Estimates from a network trained on simulations for materials that may not exist (not simulated directly):

ML-r2SCAN+rVV10 with HSE06 band edges predicts that tetragonal PbTiO3(100) covered by η′-Cu6Sn5(100) (remark: this method failed a lab check) has a hole Schottky barrier of 2.29 eV. ML-r2SCAN+rVV10 with HSE06 band edges gives Fm-3m ThP(100) on Ibam Ba2ZnAs2(110) (remark: this method failed a lab check) a hole Schottky barrier of 0.66 eV. ML-r2SCAN+rVV10 with HSE06 band edges gives orthorhombic FeSe2(101) covered by β-W(100) (remark: this method failed a lab check) a hole Schottky barrier of 0.87 eV. ML-r2SCAN+rVV10 with HSE06 band edges gives pyrochlore La2Zr2O7(110) covered by hexagonal MnSb(10-10) (remark: this method failed a lab check) a hole Schottky barrier of 3.57 eV. ML-r2SCAN+rVV10 with HSE06 band edges gives chalcopyrite ZnSnSb2(110) covered by marcasite-type NiSb2(101) (remark: this method failed a lab check) a hole Schottky barrier of -0.01 eV. ML-r2SCAN+rVV10 with HSE06 band edges predicts that Pm-3n Mo3Ga(110) on P42/mnm Bi2MgO6(110) (remark: this method failed a lab check) has a hole Schottky barrier of 2.12 eV. ML-r2SCAN+rVV10 with HSE06 band edges gives trigonal Te(10-10) covered by bcc Li(111) (remark: this method failed a lab check) a hole Schottky barrier of 0.17 eV. ML-r2SCAN+rVV10 with HSE06 band edges gives monoclinic HfO2(111) covered by MoSi2-type TaNi2(001) (remark: this method failed a lab check) a hole Schottky barrier of 3.82 eV.